Machine-learning estimates, not calculations

We ran surrogate r2SCAN on Pd_int [0] in HfO2 in Pca21 (polar orthorhombic) and found that its long-range migration barrier is 1.28 eV.

We ran ML-HSE06 on Ga on C's site next to S on Si's site in 4H-SiC in P63mc and found that its Fermi-level-dependent binding energy at the valence band's top is 0.6 eV.

When a complex of substitutional F on the N site and an extra Mn atom between lattice sites at nearest-neighbour separation in wurtzite GaN is calculated with estimated HSE06 (remark: shallow levels aren't counted), the +3/+2 ionization level above the VBM is 0.99 eV.

We ran ML-predicted HSE06 on a complex of a Si_Ga substitution and a Cr_i interstitial in monoclinic Ga2O3 and found that its stabilization energy of the pair in Si_Ga(+1) + Cr_i(+2) → Si_Ga–Cr_i(+3) is -0.72 eV.